crystal; space group; method; result
monoclinic C6H16F4P2Si; P2_1; ML-r2SCAN+rVV10; effective mass of electrons 2.3 m_0
ScHf3Mg4; Pmmm; ML-DFT (r2SCAN); bare plasma frequency ω_pl 2.8 eV